Predictions of a model fitted to DFT (not simulated directly):

GaN (000-1)/HfAl₃ interface; ML-r2SCAN with HSE06 band edges (remark: this method failed a lab check); Schottky barrier height for electrons: 0.5 eV
WFeO3 (Pnna); ML-r2SCAN+U; modulus of rigidity: 61 GPa
GaVO₄ (gallium vanadate) (#65); ML-r2SCAN, quasi-harmonic to first order; mean linear thermal expansion coefficient at 300 K from r2SCAN: 10 ppm/K
SnIr₂S₅ (#1); ML-HSE06; ε∞: 10
Zn (10-10)/monolayer SnSe contact; ML-r2SCAN+rVV10 with HSE06 band edges (remark: this method failed a lab check); Schottky barrier height for electrons: 0.7 eV
MgZnO (Mg fraction 0.1875)/CdZnO (Cd fraction 0.1875) heterojunction on GaN(0001); ML-HSE06 + spin-orbit coupling (remark: this method failed a lab check); VBO (first layer − the second layer): -0.2 eV
AlP (110) covered by Nb₃B₄ (001); ML-r2SCAN+rVV10 (remark: this method failed a lab check); work of separation W_sep: 2.9 J m⁻²
CsCuSiS3 (C2/m); ML-r2SCAN+rVV10; electron effective mass m*: 0.8 m_e
CaAg₂In₂ (#139); ML-PBEsol + spin-orbit coupling; room-temperature resistivity: 14 μΩ cm
HfPt₅Ga (#123); ML-r2SCAN, quasi-harmonic to first order; mean linear thermal expansion coefficient at 300 K from r2SCAN: 9 ppm/K
Ba7Cu8MgO16 (C2/m); ML-HSEsol; predicted bandgap: 2.2 eV
Sr₄Al₃TaO₁₂ (#1); ML-r2SCAN+U; bulk modulus: 157 GPa
Sc₄S₃ (#221); ML-r2SCAN; heat of formation: -1.7 eV per atom
Tl2ZnGeTe4 (R-3), (10-10) surface; an ML model of the study of adsorption in HSE06 (starting from r2SCAN+rVV10's structures); HSE06 adsorption energy of CO: -0.1 eV
Ag4In2Al (Cm), (312) surface; ML-r2SCAN; electron work function: 4.3 eV
MgSiN₂ (magnesium silicon nitride) (#166), (10-14)-oriented surface; ML-PBEsol; VBM depth below vacuum: 4.7 eV